Machine-learning estimates, not calculations

GaAs in F-43m, Ta migration by the interstitial mechanism, zinc-blende, charge +1 | surrogate r2SCAN | migration barrier: 1.59 eV
CaF2 in Fm-3m, Hf migration by the interstitial mechanism, fluorite-type, charge +4 | estimated r2SCAN | migration barrier: 2.94 eV
Cu2O in Pn-3m, Ge on Cu's site next to a vacancy of Cu | estimated HSE06 | pair binding energy for EF at the VBM (> 0 is attractive): 0.44 eV
SiC (carborundum) in F-43m, no. 216, Ru_i migration, 3C, charge state 0 | ML-predicted HSE06 | migration barrier: 2.35 eV